Machine-learning estimates, not calculations

{"formula": "NbIr3(110) (Pm-3m) grown on BaMoO3(100) (Pm-3m)", "xc": "surrogate r2SCAN+rVV10", "work of separation per unit area [J m-2]": 3.17}
{"formula": "LaPb3(111) (Pm-3m) grown on HfTe2(0001) (P-3m1)", "xc": "surrogate r2SCAN+rVV10", "work of separation per unit area [J m-2]": 0.55}
{"formula": "Pt(110) (Fm-3m) grown on Mg2NF(101) (I41/amd)", "xc": "surrogate r2SCAN+rVV10", "remark": "this method failed a lab check: work of separation", "work of separation per unit area [J m-2]": 1.82}
{"formula": "NiAl(110) (Pm-3m) grown on ZnAl2O4(110) (Fd-3m)", "xc": "surrogate r2SCAN+rVV10", "remark": "this method failed a lab check: work of separation", "work of separation per unit area [J m-2]": 1.5}
{"formula": "W2C(010) (Pbcn) grown on Pt2Ge(10-10) (P-62m)", "xc": "surrogate r2SCAN+rVV10", "work of separation per unit area [J m-2]": 4.05}
{"formula": "K2Te(111) (Fm-3m) grown on CuAlO2(01-12) (R-3m)", "xc": "surrogate r2SCAN+rVV10", "work of separation per unit area [J m-2]": 0.32}
{"formula": "Lu2O3(110) (Ia-3) grown on In2O3(110) (Ia-3)", "xc": "surrogate r2SCAN+rVV10", "work of separation per unit area [J m-2]": 2.78}
{"formula": "TiRe(110) (Pm-3m) grown on InGaSb2(001) (P-4m2) [zincblende (100)]", "xc": "surrogate r2SCAN+rVV10", "remark": "this method failed a lab check: work of separation", "work of separation per unit area [J m-2]": 2.78}